Neural-network predictions (not calculations):

With ML-r2SCAN+rVV10, we obtain for SnSeO (space group P2_1/c, #14) a mean lattice thermal conductivity with one isotope of each element at 300 K by the Boltzmann equation in r2SCAN of 2.34 W/(m K).
With ML-r2SCAN+rVV10, we obtain for C15H11ClN4 (space group P-1, #2) a mean lattice thermal conductivity with one isotope of each element at 300 K by the Boltzmann equation in r2SCAN of 1.68 W/(m K).
Calculations on KTlRuF6 (space group I-4m2, #119) (temperature: 300) with ML-r2SCAN yield a mean lattice thermal conductivity with one isotope of each element at 300 K by the Boltzmann equation in r2SCAN of 0.55 W/(m K).
Calculations on Ca3Tl12V4O19 (space group R-3m) (at 300 K) with ML-r2SCAN yield an isotopically pure lattice thermal conductivity of 0.60 W/(m K).
Calculations on VSb(PO4)2 (space group P2_1/m, #11) (at 300 K) with ML-r2SCAN+U yield an isotopically pure lattice thermal conductivity of 3.6 W/(m K).
With ML-r2SCAN+rVV10, we obtain for ZnIn2GeP4 (space group Pmn2_1, #31) (temperature: 300) a mean lattice thermal conductivity with one isotope of each element at 300 K by the Boltzmann equation in r2SCAN of 33 W/(m K).
Calculations on PtGe2F8 (space group P-1, #2) (at 300 K) with ML-r2SCAN+rVV10 yield an isotopically pure lattice thermal conductivity of 1.37 W/(m K).
Calculations on ZnAl2SnAs4 (space group I-4, #82) with ML-r2SCAN yield a mean lattice thermal conductivity with one isotope of each element at 300 K by the Boltzmann equation in r2SCAN of 23.6 W/(m K).
Calculations on Ba2FeMoO6 (space group Immm) (at 300 K) with ML-r2SCAN+U yield an isotopically pure lattice thermal conductivity of 4.0 W/(m K).
With ML-r2SCAN, we obtain for Y3WO6Cl3 (space group P6_3/m, #176) (at 300 K) an isotopically pure lattice thermal conductivity of 2.85 W/(m K).
With ML-r2SCAN, we obtain for Na2CaPaS4 (space group P2/m) (temperature: 300) a mean lattice thermal conductivity with one isotope of each element at 300 K by the Boltzmann equation in r2SCAN of 3.4 W/(m K).
Calculations on Ta3In2As3O18 (space group C2/c, #15) (at 300 K) with ML-r2SCAN yield an isotopically pure lattice thermal conductivity of 4.6 W/(m K).
With ML-r2SCAN, we obtain for BaMgGe2O6 (space group C2/c) (at 300 K) an isotopically pure lattice thermal conductivity of 4.1 W/(m K).
With ML-r2SCAN, we obtain for CaScAlAg2Se5 (space group P-1, #2) (at 300 K) an isotopically pure lattice thermal conductivity of 0.59 W/(m K).
With ML-r2SCAN, we obtain for TlTiTaO5 (space group Pnma, #62) a mean lattice thermal conductivity with one isotope of each element at 300 K by the Boltzmann equation in r2SCAN of 1.54 W/(m K).
With ML-r2SCAN+rVV10, we obtain for RbMgCd3Sb3 (space group Pmm2) (at 300 K) an isotopically pure lattice thermal conductivity of 0.60 W/(m K).